crystal, space group, functional, mh* [m0]
monoclinic Li3BiZn2O6, C2/m, ML-DFT-r2SCAN, 2.63
rhombohedral CaSnSbP, R3m, ML-DFT-r2SCAN, 0.315
monoclinic Na2BaMgI6, Pc, ML-DFT-r2SCAN, 2.36
triclinic Cs6Tl4Pd5Pt10S20, P-1, ML-r²SCAN+rVV10, 3.6